an ML model of the study of adsorption in HSE06 (starting from r²SCAN's structures) predicts that the (001) surface of Sc4Co3Cu (P4/mmm) has a HSE06 adsorption energy of S of -3.71 eV.

ML-RPBE gives the (11-1) surface of Sr4Au5Zn2 (P2/m) a RPBE adsorption energy of OOH of 1.91 eV.

an ML model of the study of adsorption in HSE06+D4 (starting from r²SCAN's structures) predicts that the (01-12) surface of Ti4C3N (R-3m) has a ΔE$_{ads}$ of O (HSE06-D4) of -0.32 eV.

ML-RPBE predicts that a (112) slab of SrSm$_2$FeSe$_5$ (I4/mcm) has a RPBE adsorption energy of CO of -0.56 eV.

ML-RPBE gives a (10$\bar{2}$) slab of ZnInPO$_5$ (P2$_1$/m) a RPBE ΔE$_{ads}$(*C) of 4.72 eV.

an ML model of the study of adsorption in HSE06+D4 (starting from r²SCAN's structures) gives a (001) slab of Ta$_5$Nb$_4$ (Fmmm) a ΔE$_{ads}$ of H (HSE06-D4) of -1.24 eV.

an ML model of the study of adsorption in HSE06 (starting from r²SCAN's structures) predicts that a (100)-oriented CeFe3B2 surface (Cmmm) has a HSE06 adsorption energy of N of -2.02 eV.

an ML model of the study of adsorption in HSE06+D4 (starting from r²SCAN's structures) gives a (10$\bar{1}$1) slab of LaCrTiO$_6$ (P$\bar{3}$1c) an adsorption energy E$_{ads}$ of OH calculated using HSE06 with the D4 dispersion correction of 1.06 eV.

ML-RPBE predicts that a (10$\bar{1}$0) slab of MnAu$_3$Bi$_2$Ge$_2$ (P$\bar{3}$m1) has a RPBE ΔE$_{ads}$(*O) of 0.59 eV.

ML-RPBE gives a (110) slab of Mn$_2$NiTe$_6$ (Pnnm) a RPBE ΔE$_{ads}$(*H) of 0.35 eV.

an ML model of the study of adsorption in HSE06 (starting from r²SCAN+rVV10's structures) gives a (001) slab of ZrNbGe (I4/mmm) a ΔE$_{ads}$(CO) at the HSE06 level of -1.50 eV.

ML-r2SCAN meta-GGA gives a (2$\bar{1}$$\bar{1}$3) slab of Ti$_{13}$C$_{12}$ (R$\bar{3}$) a CO adsorption energy (r2SCAN) of -2.46 eV.

an ML model of the study of adsorption in HSE06+D4 (starting from r²SCAN's structures) gives a (11$\bar{2}$1) slab of TaTe$_2$ (P6/mmm) a ΔE$_{ads}$ of H (HSE06-D4) of -0.26 eV.

ML-RPBE gives a (111) slab of CrPt$_6$CuSi$_4$ (P$\bar{4}$3m) a RPBE ΔE$_{ads}$(*O) of -0.33 eV.

an ML model of the study of adsorption in HSE06 (starting from r²SCAN's structures) gives the (110) surface of Bi2Ti5Sn17O48 (C2/m) a ΔE$_{ads}$(CO) at the HSE06 level of -0.82 eV.

ML-RPBE predicts that a (10$\bar{1}$4) slab of Sr$_3$Sb$_2$Te$_2$S$_4$ (R$\bar{3}$m) has a RPBE ΔE$_{ads}$(*S) of 0.18 eV.

ML-RPBE gives a (0001) slab of ZrTaC$_2$ (P6$_3$/mmc) a RPBE ΔE$_{ads}$(*H) of -1.07 eV.

ML-RPBE predicts that the (131) surface of Mn5Ir (Cmmm) has a RPBE adsorption energy of CO of -1.49 eV.

ML-RPBE gives a (111) slab of Zr$_6$SAg (Pm$\bar{3}$) a RPBE adsorption energy of OH of -2.18 eV.

ML-RPBE predicts that a (012) slab of Mo$_3$AlB$_4$ (Pm) has a RPBE ΔE$_{ads}$(*H) of -0.34 eV.

ML-r2SCAN meta-GGA gives a (100) slab of Ra$_2$Ir$_3$O$_8$ (C2/m) a r²SCAN adsorption energy of H of -0.41 eV.

ML-RPBE gives a (010) slab of Ti$_6$Ga$_5$Rh (Cmmm) a RPBE ΔE$_{ads}$(*H) of -0.24 eV.

an ML model of the study of adsorption in HSE06+D4 (starting from r²SCAN's structures) gives a (11$\bar{2}$) slab of TlAc(SO$_4$)$_2$ (P$\bar{1}$) an adsorption energy E$_{ads}$ of H$_2$O calculated using HSE06 with the D4 dispersion correction of -1.01 eV.

ML-RPBE gives a (114) slab of Hf$_6$CoCu (I4/mmm) a RPBE adsorption energy of OH of -2.11 eV.

ML-r2SCAN meta-GGA predicts that a (10$\bar{1}$4) slab of YZn$_4$Ge$_2$ (P$\bar{3}$m1) has a r²SCAN adsorption energy of S of -1.63 eV.

ML-r2SCAN meta-GGA predicts that a (11$\bar{2}$0) slab of Pt$_8$AsTe$_7$ (R3m) has a CO adsorption energy (r2SCAN) of -1.34 eV.

ML-RPBE gives a (010) slab of Ti$_2$GeO$_2$ (Cmcm) a RPBE ΔE$_{ads}$(*C) of 3.34 eV.

ML-RPBE predicts that a (001) slab of Fe$_8$Ga$_2$Ge (C2/m) has a RPBE ΔE$_{ads}$(*N) of -0.21 eV.

ML-RPBE gives a (001) slab of Tm$_2$Re$_3$Ge$_4$ (P2$_1$/c) a RPBE ΔE$_{ads}$(*O) of -1.24 eV.

ML-r2SCAN meta-GGA gives the (10-12) surface of CaLaGe (P63/mmc) a H$_2$O adsorption energy (r2SCAN) of -1.04 eV.

ML-RPBE predicts that a (001) slab of Sc$_8$Al$_9$Zn$_4$Pt (P4/mmm) has a RPBE adsorption energy of OH of -1.40 eV.

ML-r2SCAN meta-GGA gives a (001) slab of Zr$_3$TaTe (P2$_1$/m) a r²SCAN adsorption energy of O of -3.10 eV.